ML estimates for real and hypothetical materials

| crystal | space group | functional | result |
|---|---|---|---|
| Ra<sub>2</sub>FeCu<sub>2</sub>O<sub>6</sub> | P2<sub>1</sub>, monoclinic | ML-r2SCAN+U | E<sub>f</sub> -1.74 eV atom⁻¹ |
| NaMn<sub>2</sub>AlP<sub>3</sub> | C2/m, monoclinic | ML-r2SCAN+rVV10 | modulus of rigidity (G) 25.8 GPa |